# Neural-network predictions for known or invented materials (not first-principles results)

ML-r2SCAN shifted to the HSE06 gap gives AgGePO6 (P-31c) a photon energy at which the direct absorption coefficient reaches 1 μm⁻¹ of 1.71 eV.

ML-r²SCAN predicts that Ti2CuAg2IrPt6 (P1) has an elastic stiffness C44 of 87.5 GPa.